Approximate values from a learned model (not calculations):

compound  theory  remark  effective work function (EWF) [eV]
BePd/hafnium oxide stack  ML-r2SCAN  a learned potential made the glass; this method failed a lab check  3.9
Pt₃Pb/hafnium oxide stack  ML-r2SCAN  a learned potential made the glass; this method failed a lab check  4.7
crystalline zirconium/zirconia stack  ML-r2SCAN  a learned potential made the glass; this method failed a lab check  3.6
crystalline AlC/hafnium oxide stack  ML-r2SCAN  a learned potential made the glass; this method failed a lab check  3.5
Bi3Ni on amorphous Al2O3  ML-r2SCAN  a learned potential made the glass; this method failed a lab check  4.3
crystalline Ru3Ti on amorphous ZrO2  ML-r2SCAN  a learned potential made the glass; this method failed a lab check  4.2
largely disordered WPb/zirconia stack  ML-r2SCAN  a learned potential made the glass; this method failed a lab check  4.1
crystalline AlLu/hafnium oxide stack, with 2 O/nm² at the interface  ML-r2SCAN  a learned potential made the glass; this method failed a lab check  3.4
crystalline HfNb/alumina stack, with 2 O/nm² at the interface  ML-r2SCAN  a learned potential made the glass; this method failed a lab check  3.7
crystalline CuIr on amorphous Al2O3  ML-r2SCAN  a learned potential made the glass; this method failed a lab check  5.1
Be₃Rh/zirconia stack  ML-r2SCAN  a learned potential made the glass; this method failed a lab check  3.7
CdZr/hafnium oxide stack  ML-r2SCAN  a learned potential made the glass; this method failed a lab check  3.5
crystalline Zr3TiN4 on amorphous HfO2  ML-r2SCAN  a learned potential made the glass; this method failed a lab check  3.5
Ti₃Cu/alumina stack  ML-r2SCAN  a learned potential made the glass; this method failed a lab check  3.8
Lu on amorphous ZrO2 with 4.5 O/nm² between them  ML-r2SCAN  a learned potential made the glass; this method failed a lab check  3.5
crystalline IrZr/alumina stack, with 7 O/nm² at the interface  ML-r2SCAN  a learned potential made the glass; this method failed a lab check  4.1
Re₃La/hafnium oxide stack  ML-r2SCAN  a learned potential made the glass; this method failed a lab check  3.4
crystalline Ag₃Cu/alumina stack, with 4.5 O/nm² at the interface  ML-r2SCAN  a learned potential made the glass; this method failed a lab check  6.1
BiPb on amorphous Al2O3  ML-r2SCAN  a learned potential made the glass; this method failed a lab check  4.2
Co₃Ir/alumina stack  ML-r2SCAN  a learned potential made the glass; this method failed a lab check  4.6
crystalline W₃Pt/zirconia stack, with 2 O/nm² at the interface  ML-r2SCAN  a learned potential made the glass; this method failed a lab check  4.2
crystalline ZrZn/zirconia stack  ML-r2SCAN  a learned potential made the glass; this method failed a lab check  3.7
largely disordered IrCu/alumina stack  ML-r2SCAN  a learned potential made the glass; this method failed a lab check  4.9
NbAu on amorphous SiO2  ML-r2SCAN  a learned potential made the glass; this method failed a lab check  4.4
largely disordered AuMo/zirconia stack, with 2 O/nm² at the interface  ML-r2SCAN  a learned potential made the glass; this method failed a lab check  4.6
hafnium/silica stack  ML-r2SCAN  a learned potential made the glass; this method failed a lab check  3.7
crystalline AlTa/alumina stack  ML-r2SCAN  a learned potential made the glass; this method failed a lab check  3.8
largely disordered Al3Hf on amorphous HfSiO4 with 4.5 O/nm² between them  ML-r2SCAN  a learned potential made the glass; this method failed a lab check  3.8
Cd3Ta on amorphous Al2O3  ML-r2SCAN  a learned potential made the glass; this method failed a lab check  3.8
CdTa/alumina stack  ML-r2SCAN  a learned potential made the glass; this method failed a lab check  3.8
crystalline titanium nitride/hafnium oxide stack  ML-r2SCAN  a learned potential made the glass; this method failed a lab check  3.7
InSr on amorphous SiO2  ML-r2SCAN  a learned potential made the glass; this method failed a lab check  2.9